A fitted model's guesses for known or invented materials (not calculations):

* Sc12ZrLiSi3P6Se5 [P2_1/m]: ML-r2SCAN meta-GGA universal elastic anisotropy (AU) 0.39
* Os3SeAl4 [Pmmm]: ML-r2SCAN meta-GGA universal elastic anisotropy (AU) 0.57
* Mg2AsIr3 [Immm]: ML-r²SCAN+U universal elastic anisotropy (AU) 0.79
* Y8SbPH6 [P-6m2]: ML-r2SCAN meta-GGA universal elastic anisotropy (AU) 0.161
* Ca3Ni6V2 [Im-3m]: ML-r2SCAN meta-GGA universal elastic anisotropy (AU) 0.253
* AlInMgTeS3 [P1]: ML-r²SCAN+rVV10 universal elastic anisotropy (AU) 1.42
* Ga3NiZr2 [Fmmm]: ML-r2SCAN meta-GGA universal elastic anisotropy (AU) 0.182
* Ti2MoPt [P4/mmm]: ML-r2SCAN meta-GGA universal elastic anisotropy (AU) 0.38
* Ir6ZrY [P4/mmm]: ML-r2SCAN meta-GGA universal elastic anisotropy (AU) 0.58
* Co5Mg11Se14O3 [C2]: ML-r²SCAN+U universal elastic anisotropy (AU) 0.57
* Np2O2Cr [P-3m1]: ML-r2SCAN meta-GGA universal elastic anisotropy (AU) 0.34
* NiCu2Re [P-31m]: ML-r2SCAN meta-GGA universal elastic anisotropy (AU) 1.29
* MnSc4Se7 [Cm]: ML-r²SCAN+rVV10 universal elastic anisotropy (AU) 0.33
* Hf6Bi3P3Ru2 [Amm2]: ML-r2SCAN meta-GGA universal elastic anisotropy (AU) 0.71
* YbLu2MgSc4Po4 [P2/m]: ML-r2SCAN meta-GGA universal elastic anisotropy (AU) 0.76
* BiZnBaSbO6 [P-1]: ML-r2SCAN meta-GGA universal elastic anisotropy (AU) 1.04
* PuLiRbS3 [Cmcm]: ML-r²SCAN+rVV10 universal elastic anisotropy (AU) 1.07
* Al3GaY [Cmcm]: ML-r2SCAN meta-GGA universal elastic anisotropy (AU) 1.49
* MnPdBa [P2_13]: ML-r2SCAN meta-GGA universal elastic anisotropy (AU) 0.179
* SnY2As [Cmcm]: ML-r²SCAN+rVV10 universal elastic anisotropy (AU) 0.90
* Cu2GaO2(BO3) [Pbam]: ML-r²SCAN+U universal elastic anisotropy (AU) 1.31
* InZn6Mo [P1]: ML-r2SCAN meta-GGA universal elastic anisotropy (AU) 0.72
* Ga3IO8 [Cmmm]: ML-r²SCAN+U universal elastic anisotropy (AU) 1.31
* BaLaZn3Ga3Ni10 [P4/nmm]: ML-r2SCAN meta-GGA universal elastic anisotropy (AU) 1.73